{"compound": "Cu2MoSe4", "space_group": "P-42m", "system": "Cu-site Tm", "method": "ML-r2SCAN+rVV10 with HSE06 band edges", "remark": "further charges may be stable; 4f levels left out", "donor level (+/0) above E_v [eV]": 1.09}
{"compound": "LaGaO3/Ba0.5Sr0.5Zr0.75Sn0.25O3 on SrTiO3(001)", "method": "an ML model of a dielectric-dependent hybrid + SOC", "remark": "this method failed a lab check", "valence band lineup (LaGaO3 measured from Ba0.5Sr0.5Zr0.75Sn0.25O3) [eV]": 0.42}
{"compound": "Si0.5625Ge0.3125Sn0.125/Si0.71875Ge0.1875Sn0.09375, strained to Si (001)", "method": "ML-HSE06 + SOC", "remark": "this method failed a lab check", "conduction band lineup (Si0.71875Ge0.1875Sn0.09375 measured from Si0.5625Ge0.3125Sn0.125) [eV]": -0.05}
{"compound": "Pt3GeBi5", "space_group": "P31m", "method": "ML-r2SCAN", "predicted band-gap energy [eV]": 0.00}
{"compound": "BaCrBiSbS4", "space_group": "Pmm2", "method": "ML-HSE06", "predicted band-gap energy [eV]": 0.18}
{"compound": "cubic gold(110) grown on trigonal samarium oxysulfide (01-11)", "method": "ML-r2SCAN+rVV10", "remark": "this method failed a lab check", "work of separation (WoS) [J/m2]": 1.04}
{"compound": "Zn5CN2", "space_group": "P1", "method": "ML-r2SCAN+rVV10", "predicted band-gap energy [eV]": 0.00}
{"compound": "AlGaN2(000-1)–TaPt2 interface", "method": "ML-r2SCAN", "interfacial energy γ [J/m2]": 2.15}
{"compound": "Ge10Sb25Se65 glass (at.%)", "method": "ML-r2SCAN+rVV10", "remark": "a learned potential made the glass", "ΔE_f [eV atom⁻¹]": -0.18}
{"compound": "Pd(O2)Cl2", "space_group": "P-1", "method": "ML-r2SCAN+rVV10", "m_e* [mₑ]": 2.04}
{"compound": "Fe3BiO6", "space_group": "R-3", "system": "O vacancy migration, ion charge: -2, path: the easiest", "method": "ML-r2SCAN on a learned potential's paths", "migration barrier [eV]": 0.88}
{"compound": "CsBaBiTeO6", "space_group": "P4/nmm", "method": "ML-r2SCAN", "m_h* [mₑ]": 0.81}
{"compound": "(210) SPtSn surface", "space_group": "F-43m", "method": "ML-r2SCAN+rVV10", "surface energy γ [J/m2]": 0.91}
{"compound": "Ge25Sb14Se61 glass (at.%)", "method": "ML-r2SCAN+rVV10", "remark": "a learned potential made the glass", "ΔE_f [eV atom⁻¹]": -0.19}
{"compound": "germanium(001)–RhSn2 interface", "method": "ML-r2SCAN with HSE06 band edges", "remark": "this method failed a lab check", "electron Schottky barrier [eV]": 0.66}
{"compound": "MgHg3O4", "space_group": "P-43m", "system": "mercury–magnesium anti-site defect pair, charge: 0", "method": "ML-r2SCAN+rVV10", "antisite pair formation energy (nearby sites) [eV]": 0.18}